Estimated by a model fitted to DFT

{"formula": "2H-WSe2", "case": "Cl replacing a Se atom paired with a Zr atom occupying a W site", "xc": "ML-estimated HSE06", "binding energy (positive if they attract) (Cl_Se(+1) + Zr_W(-1) → Cl_Se–Zr_W(0)) [eV]": 1.06}
{"formula": "alpha-quartz SiO2", "sg": "P3221", "case": "first-neighbour pair formed by a single Re atom replacing Si and one Hf atom in place of a host Si atom", "xc": "estimated HSE06", "energy gain upon Hf_Si(0) + Re_Si(-1) → Hf_Si–Re_Si(-1) [eV]": 0.74}
{"formula": "wurtzite AlN", "sg": "P63mc", "case": "1NN complex of Mg on the Al sublattice with one Cl atom in an interstitial position", "xc": "surrogate HSE06", "binding energy evaluated at the valence band's top [eV]": 0.78}
{"formula": "cubic BAs", "sg": "F-43m", "case": "Sc_B substitutional defect adjacent to a single Sn atom replacing B", "xc": "surrogate HSE06", "Fermi-level-dependent binding energy at mid-gap [eV]": -0.03}
{"formula": "HfZrO4", "sg": "Pc", "case": "C substituting for Hf directly beside one Lu atom in place of a host Zr atom, an ordered alloy", "xc": "estimated HSE06", "binding energy (Fermi level at the conduction band's bottom) [eV]": -0.17}
{"formula": "InGaZnO4", "sg": "P2/m", "case": "Ge_Zn substitutional defect and the N_O substitutional defect side by side, an ordered alloy", "xc": "ML-estimated HSE06", "binding energy of the +1 complex [eV]": 1.35}
{"formula": "alpha-quartz germanium dioxide", "sg": "#152", "case": "vanadium interstitial adjacent to a Co interstitial", "xc": "ML-estimated HSE06", "complex binding energy (Coᵢ•• + vanadiumᵢ•• -> (Coᵢ-vanadiumᵢ)••••, positive means attraction) [eV]": -1.66}
{"formula": "monoclinic HfO2", "case": "O at an interstitial site immediately neighbouring Mn on the Hf sublattice", "xc": "surrogate HSE06", "binding energy associated with Mn_Hf(-1) + O_i(-2) → Mn_Hf–O_i(-3) [eV]": 0.16}
{"formula": "monoclinic ZrO2", "case": "Lu on the Zr sublattice paired with substitutional Sr on the Zr site at nearest-neighbour distance", "xc": "estimated HSE06", "Fermi-level-dependent binding energy at the conduction band's bottom [eV]": -0.3}
{"formula": "α-Al2O3", "case": "first-neighbour pair formed by the Ta-on-Al substitution and Ga substituting for Al", "xc": "ML-estimated HSE06", "binding energy (positive if they attract) (between neutral defects) [eV]": 0.23}
{"formula": "CuAu-I ordered InGaAs2", "case": "nearest-neighbor pair of substitutional Se on the As sublattice and C on the In site, an ordered alloy", "xc": "estimated HSE06", "complex binding energy with E_F at mid-gap [eV]": -0.33}
{"formula": "zinc-blende SiGe", "case": "Lu at a Ge site beside Ga substituting for Si, an ordered alloy", "xc": "ML-HSE06", "complex binding energy, Ga_Si(-1) + Lu_Ge(+1) + h⁺ → Ga_Si–Lu_Ge(+1) [eV]": 0.75}
{"formula": "h-BN", "case": "P on the N site next to Si replacing a N atom", "xc": "ML-estimated HSE06", "complex binding energy for total charge +1 [eV]": 0.74}
{"formula": "rutile TiO2", "case": "F_O-Se_O pair", "xc": "estimated HSE06", "energy lowering upon pairing, F_O(+1) + Se_O(+4) + h⁺ → F_O–Se_O(+6) [eV]": 0}
{"formula": "4H-SiC", "case": "Be on C's site next to Sn on Si's site", "xc": "ML-HSE06", "fixed-charge binding energy for Be_C(-2) + Sn_Si(0) → Be_C–Sn_Si(-2) [eV]": 0.09}
{"formula": "rutile SnO2", "sg": "P42/mnm", "case": "complex of S substituting for O and the Ga_Sn substitutional defect at nearest-neighbour separation", "xc": "ML-estimated HSE06", "binding energy of the +1 complex [eV]": 1.62}
{"formula": "cubic In2O3", "case": "one F atom in an interstitial position with one Y atom in place of a host In atom as its nearest neighbour", "xc": "estimated HSE06", "binding energy (Fermi level at the conduction band's bottom) [eV]": 0.5}
{"formula": "wurtzite ZnO", "case": "C_O-Na_Zn pair", "xc": "ML-predicted HSE06", "binding energy in the neutral charge state [eV]": 1.64}
{"formula": "β-Si3N4", "case": "La_Si-Zr_Si complex", "xc": "ML-predicted HSE06", "energy lowering upon pairing, La_Si(0) + Zr_Si(0) → La_Si–Zr_Si(0) [eV]": 0.36}
{"formula": "MgO", "sg": "Fm-3m", "case": "Fe_Mg substitution paired with a V_O vacancy", "xc": "ML-estimated HSE06", "binding energy (positive if they attract) (Fermi level at mid-gap) [eV]": 0.33}
{"formula": "germanium", "case": "complex of an As_Ge substitution and an extra, interstitial Li atom", "xc": "ML-estimated HSE06", "complex binding energy for total charge +2 [eV]": -0.33}
{"formula": "c-Si", "case": "Sc atom occupying a Si site beside substitutional C on the Si sublattice", "xc": "surrogate HSE06", "energy released by the reaction C_Si(0) + Sc_Si(-1) → C_Si–Sc_Si(-1) [eV]": 0.87}
{"formula": "rhombohedral LaAlO3", "sg": "R-3c", "case": "one Li atom in place of a host Al atom and Ti at a site normally held by La side by side", "xc": "surrogate HSE06", "neutral complex dissociation energy [eV]": 3.1}
{"formula": "zinc-blende ZnS", "case": "interstitial K next to interstitial N", "xc": "estimated HSE06", "complex binding energy, K_i(+1) + N_i(+1) → K_i–N_i(+2) [eV]": 0.02}
{"formula": "C", "sg": "Fd-3m", "case": "Re_C-Fe_i complex", "xc": "surrogate HSE06", "binding energy (attraction positive) for Re_C(+1) + Fe_i(+1) → Re_C–Fe_i(+2) [eV]": 0.57}
{"formula": "cuprite Cu2O", "case": "substitutional Ti on the Cu site adjacent to a single Sn atom replacing Cu", "xc": "ML-predicted HSE06", "energy lowering upon pairing, Sn_Cu(+1) + Ti_Cu(+1) → Sn_Cu–Ti_Cu(+2) [eV]": -0.37}
{"formula": "fluorite CaF2", "case": "Hf on Ca's site next to Y on Ca's site", "xc": "ML-estimated HSE06", "binding energy (positive if they attract) (Hf_Ca(+2) + Y_Ca(+1) → Hf_Ca–Y_Ca(+3)) [eV]": -0.57}
{"formula": "zinc-blende InP", "case": "complex of a Co atom at an interstitial site and an extra, interstitial F atom", "xc": "estimated HSE06", "complex binding energy for total charge +1 [eV]": 0.9}
{"formula": "bulk 2H-MoS2", "case": "Re_Mo-Li_i complex", "xc": "surrogate HSE06", "binding energy at E_F = the conduction band's bottom [eV]": -0.05}
{"formula": "hafnon, HfSiO4", "case": "nearest-neighbor pair of an extra, interstitial H atom and interstitial Cu", "xc": "ML-predicted HSE06", "neutral complex dissociation energy [eV]": 3.94}
{"formula": "wurtzite GaN", "sg": "P63mc", "case": "Co at an interstitial site immediately neighbouring C at a site normally held by Ga", "xc": "ML-predicted HSE06", "binding energy for all-neutral constituents [eV]": 1.58}
{"formula": "hexagonal La2O3", "sg": "P-3m1", "case": "Zr on the La site beside Be replacing a La atom", "xc": "surrogate HSE06", "binding energy of the complex formed via Be_La(-2) + Zr_La(-1) → Be_La–Zr_La(-3) [eV]": 0.36}